| compound | space group | method | result |
|---|---|---|---|
| AgLaO2 | R-3m | ML-r2SCAN | polaronic hole mass 4.4 m_e |
| K2FeHfSe4 | #10 | ML-HSE06 | bandgap calculated with spin–orbit coupling (SOC) 1.60 eV |
| Ce(001) on Sc2Si2O7(111) (thortveitite structure) | - | ML-r2SCAN+rVV10 | metal–substrate distance 1.77 Å |
| La2In5Sn | #55 | ML-r2SCAN | real part of the dielectric constant at a wavelength of 633 nm -17.3 |
| ZnY2Cu4Ga2 | C2/m | ML-r2SCAN | LSPR quality factor −ε′/ε″ (λ = 633 nm) 0.75 |
| KRbPbO3 | #11 | ML-r2SCAN shifted to the HSE06 gap | threshold energy for direct absorption of 1 per micrometer 2.78 eV |
| Y3Mg2Ag4 | #156 | ML-r2SCAN | ρλ product along the best axis 15.2 ×10⁻¹⁶ Ω m² |
| C15H10F5NO | #9 | ML-r2SCAN and r2SCAN+rVV10 | reflectance R (hν < E_g) 0.0588 |
| Ba2CeSe2S2 | #139 | ML-r2SCAN+rVV10 and r2SCAN | ν of the strongest IR band 257 cm^-1 |
| CaNiSi2 | Cmcm | ML-r2SCAN | light transmittance τ_v of a 10 nm layer 40.0 % |
| Bi2Cu2O5 | #62 | ML-r2SCAN+U | modulus of elasticity in tension 75 GPa |
| Ba3Ti2Sc4 | C2/m | ML-r2SCAN | imaginary part of the interband dielectric function at 0.5 eV 53 |